ML-r2SCAN gives RbPWSO8 (space group P-1) an ε∞ (r2SCAN) of 2.88. ML-r2SCAN predicts that NbO(AsO4) (space group P-4m2) has a predicted bandgap of 3.53 eV. ML-HSE06 gives the (110) surface plane of strontium yttrate (SrY2O4) (space group Fd-3m) (from the bulk band edges) an ionization potential of 5.15 eV. ML-r2SCAN predicts that Li3LaN2 (space group Ia-3) has a valence-band hole effective mass of 2.16 m₀.